Estimated by a model fitted to DFT

Potassium at an interstitial site paired with a silicon antisite on the carbon site in 4H-SiC was studied in surrogate HSE, where its binding energy (positive if they attract) (between neutral defects) equals 0.26 eV. F migration by the vacancy mechanism in TaN (P-6m2) (WC-type, on Ta's site, paired with a vacancy of Ta) was studied in estimated r²SCAN, where its migration barrier equals 3.47 eV.